{"compound": "MnPtTeO6", "space_group": "P-31c", "method": "ML-r2SCAN+U", "vibrational free energy (298 K) [meV/atom]": 49}
{"compound": "La₆MnPd₂Rh", "space_group": "C2, No. 5", "method": "ML-r2SCAN meta-GGA", "elastic constant (C33) [GPa]": 62}
{"compound": "Al₇P₈Sc", "space_group": "P3m1, No. 156", "method": "ML-r2SCAN meta-GGA", "elastic constant (C44) [GPa]": 40.2}
{"compound": "Bi₂Pb₂STe₄", "space_group": "P-3m1, No. 164", "method": "ML-r2SCAN+rVV10", "distance to the next valence band [eV]": 0.377}